Within ML-r2SCAN meta-GGA, amorphous Si75Zn25 oxide (remark: a learned potential made the glass) is found to have a static dielectric constant of 5.19.

Within ML-RPBE, HfPd12Al3 (01-12) [R3m] is found to have a RPBE adsorption energy of CO of -1.34 eV.

Mg and S on each other's sites in MgS [F-43m] (charge: 0) was studied in ML-r2SCAN+rVV10, where its E_f (close antisite pair) equals 9.21 eV.

TlSr2IO6 [R3] was studied in ML-r2SCAN meta-GGA, where its clamped-ion permittivity ε∞ computed with the r2SCAN functional equals 3.91.

Within ML-r2SCAN meta-GGA, CePtGa3 (112) [I4mm] is found to have a surface energy σ of 1.18 J/m2.

Within ML-r2SCAN meta-GGA, LiMgScCo9 [Cm] is found to have a plasma energy ħω_p of 3.96 eV.

4H-SiC(0001) covered by SrVO3 was studied in ML-r2SCAN with HSE06 band edges (remark: this method failed a lab check), where its ΦBn equals 1.33 eV.

Within ML-r2SCAN+rVV10 with HSE06 band edges, Ti3C2Cl2/single-layer TiS3 (remark: this method failed a lab check) is found to have a ΦBn of 0.30 eV.

Within ML-HSE06 + SOC, InAs0.375P0.625/In0.875Ga0.125P on InP(110) (remark: this method failed a lab check) is found to have a conduction band offset Ec(In0.875Ga0.125P) − Ec(InAs0.375P0.625) of 0.10 eV.

Ta4Sn2N3 [Cmcm] was studied in ML-r2SCAN meta-GGA, where its estimated band gap Eg equals 0.00 eV.

Within ML-r2SCAN with HSE06's shift, amorphous Ge47Sb4Se29Bi20 (remark: a learned potential made the glass; this method failed a lab check) is found to have an estimated optical band gap (Tauc) of 0.46 eV.

Sr2MgPt2 [Immm] was studied in ML-r2SCAN meta-GGA, where its plasma energy ħω_p equals 4.51 eV.

TiO(20-1) on a ferroelectric orthorhombic ZrO2(100) substrate was studied in ML-r2SCAN+rVV10 with HSE06 band edges (remark: this method failed a lab check), where its ΦBn equals 0.95 eV.

Within ML-r2SCAN meta-GGA, crystalline Ti3HfN4 on top of a-ZrO2, with 2 O/nm² at the interface (remark: a learned potential made the glass) is found to have a rigid work of separation of 3.71 J/m2.

C2/c LaNbO4(22-1) on P-3m1 CaZn2P2(0001) was studied in ML-r2SCAN+rVV10 (remark: this method failed a lab check), where its work of interfacial separation equals 0.90 J/m2.

Within ML-r2SCAN with HSE06 band edges, O on P's site in K3BP2 [P4/mbm] (remark: further charges may be stable) is found to have a (0/-1) level relative to the valence band maximum of 2.28 eV.